Estimates only: a machine-learned model predicted what each named method would give, and no value below is a calculation or measurement. Some random noise has been added.

Here the energy of segregation (dopant at the optimal interface site minus dopant in the semiconductor) for the sulfur-on-Si substitution where Ca5Ge3 meets Si(100) (remark: an idealized interface) is given by estimated DFT (r2SCAN) as about -3.11 eV.
Result for the Te–S complex (Te_Si–Sᵢ) in Si, estimated hybrid DFT (HSE06) level, binding energy Eb (neutral defects, positive = bound): 1.08 eV.
Checked the estimated hybrid DFT (HSE06) pairing energy (positive if bound) for neutral defects for the complex formed by a Ba substitutional and a vanadium substitutional in silicon-I and got 3.1 eV.
Within the estimated DFT (r2SCAN) approximation, the dopant segregation energy (positive if the dopant prefers the semiconductor interior to every interface site) for aluminum at a site normally held by Ge located at the Ge(111)/WGe2 boundary (remark: an idealized interface) takes the value about -0.48 eV.
Here the dopant segregation energy (best interface site relative to the semiconductor interior, negative if the interface is preferred) for the sulfur interstitial at the interface of Ge(110) with an overlayer of Be (remark: an idealized interface) is given by estimated DFT (r2SCAN) as -1.90 eV.
This section concerns the Ni(111)/VN(110) boundary decorated with 1.0e15 hydrogen atoms per square centimetre (remark: not checked against measurements), whose relaxed adhesion energy (work per area to split the interface, minimized over which surface keeps the impurity) in estimated DFT (r2SCAN) is 1.7 J/m².
Our estimated DFT (r2SCAN) estimate of the bulk-to-interface segregation energy for the copper interstitial sitting between the NiSi film and the SiGe(110) surface (remark: an idealized interface) is -1.8 eV.
Within the estimated hybrid DFT (HSE06) approximation, the binding energy (positive if they attract) (between neutral defects) for Hf on Sn's site next to interstitial Fe in alpha-SnO (P4/nmm) takes the value 0.0 eV.
Property: relaxed adhesion energy (work per area to split the interface, minimized over which surface keeps the impurity); system: a layer of Sb(0001) on a substrate of PdCoO2(01-12) with hydrogen at a dose of 2.5e14 cm^-2 sandwiched between them (remark: this method has passed no lab check, and failed one on pairs that react); estimated r2SCAN+rVV10 value: about 0.77 J/m².
In the estimated hybrid DFT (HSE06) description of a complex of the silver interstitial and the platinum interstitial in zinc-blende Si0.5Ge0.5 (an ordered alloy), the E_bind (neutral defects, positive means attraction) is 1.0 eV.
For the interstitial trapping energy (energy before capture minus energy after, neutral charge states throughout) for the defect in diamond cubic silicon (Fd$\bar{3}$m) made by adding an extra platinum atom between lattice sites to a vacancy decorated with one N on adjacent substitutional sites, the estimated hybrid DFT (HSE06) value is 4.54 eV.
Checked the estimated hybrid DFT (HSE06) pair binding energy for neutral defects (energy cost of separating the pair) for a zinc–sulfur defect pair (Znᵢ–S(Si)) in diamond cubic Si (Fd-3m) and got about 1.5 eV.
